Machine-learning estimates, not calculations

Within ML-HSE06, Si on As's site next to Zr on Ga's site in zinc-blende GaAs (space group F-43m) is found to have a binding energy of the complex (positive if bound) for neutral defects of 1.75 eV.
Within surrogate HSE06, Bi on C's site next to interstitial Cl in C (space group Fd-3m) (remark: shallow levels aren't counted) is found to have a transition level ε(−1/−2) measured from the VBM of 5.1 eV.
Beryllium incorporated on the silicon sublattice adjacent to beryllium incorporated on the silicon sublattice in β-silicon nitride was studied in estimated HSE06, where its binding energy of the complex (positive if bound) for neutral defects equals 1.16 eV.
Bromine incorporated on the carbon sublattice adjacent to gallium incorporated on the silicon sublattice in 3C-silicon carbide was studied in ML-estimated HSE06, where its binding energy of the complex (positive if bound) for neutral defects equals 3.15 eV.
Within ML-estimated HSE06, a vacancy on the hafnium sublattice adjacent to copper at an interstitial site in monoclinic hafnium oxide is found to have a binding energy of the complex (positive if bound) for V<sub>Hf</sub><sup>-3</sup> + Cu<sub>i</sub><sup>+2</sup> → (V<sub>Hf</sub>-Cu<sub>i</sub>)<sup>-1</sup> of 4.41 eV.
Carbon incorporated on the aluminum sublattice adjacent to tin incorporated on the aluminum sublattice in α-alumina (space group No. 167) was studied in ML-estimated HSE06, where its binding energy of the complex (positive if bound) for C<sub>Al</sub><sup>-2</sup> + Sn<sub>Al</sub><sup>-1</sup> → (C<sub>Al</sub>-Sn<sub>Al</sub>)<sup>-3</sup> equals 2.42 eV.
Cd migration by the vacancy mechanism in La2O3 (space group P-3m1) (hexagonal, on La's site, paired with a vacancy of La, charge -4) was studied in ML-HSE06, where its migration barrier equals 1.42 eV.
Boron incorporated on the zirconium sublattice adjacent to iodine incorporated on the oxygen sublattice in monoclinic zirconia was studied in surrogate HSE06 (remark: shallow levels aren't counted), where its transition level ε(+2/0) measured from the VBM equals 1.12 eV.
Within ML-predicted r2SCAN, titanium-vacancy-assisted migration of titanium-site gold in C54 titanium disilicide (space group No. 70) is found to have a migration barrier of 4.7 eV.
Ni on Hf's site next to Si on Hf's site in HfSiO4 (space group I41/amd) was studied in ML-HSE06, where its binding energy of the complex (positive if bound) for Ni<sub>Hf</sub><sup>-2</sup> + Si<sub>Hf</sub><sup>-1</sup> → (Ni<sub>Hf</sub>-Si<sub>Hf</sub>)<sup>-3</sup> equals -0.06 eV.
Within ML-HSE06, a substitutional gold impurity adjacent to a substitutional tin impurity in c-silicon (remark: shallow levels aren't counted) is found to have a transition level ε(0/−1) measured from the VBM of 0.67 eV.
Cobalt at an interstitial site adjacent to oxygen at an interstitial site in zinc-blende Si<sub>0.5</sub>Ge<sub>0.5</sub> (an ordered alloy) was studied in ML-estimated HSE06, where its binding energy of the complex (positive if bound) for Co<sub>i</sub><sup>+1</sup> + O<sub>i</sub><sup>0</sup> → (Co<sub>i</sub>-O<sub>i</sub>)<sup>+1</sup> equals 0.38 eV.